| Crystal | Space group | Functional | Remark | Result |
|---|---|---|---|---|
| strontium cerium oxide (Sr4CeO6) | R-3c | ML-hybrid DFT (HSE06) | - | predicted band gap 4.38 eV |
| Te0.4In0.35Se0.2Ge0.05 glass | - | ML-DFT (r2SCAN) | a learned potential made the glass | static dielectric constant 20.6 |
| Au3Cr/Al2O3, interfacial oxygen 2 nm⁻² | - | ML-DFT (r2SCAN) | a learned potential made the glass | unrelaxed work of separation 1.74 J/m² |
| In0.1875Ga0.8125Sb/Hg0.5Mg0.5Se on In0.75Al0.25As(001) | - | ML-HSE06 with spin–orbit coupling | this method failed a lab check | electron barrier from the first layer into the second -0.68 eV |